Estimates for ideal, clean interfaces

Calculations on I-42d CdGeAs2(100) on R-3 CaSnO3(01-12) with ML-estimated r²SCAN+rVV10 yield a work of separation (WoS) of 1.24 J/m².
With ML-estimated r²SCAN+rVV10, we obtain for CuPN<sub>2</sub>(100) covered by PdAs<sub>2</sub>(111) (remark: this method failed a lab check: work of separation) a work of separation (WoS) of 2.09 J/m².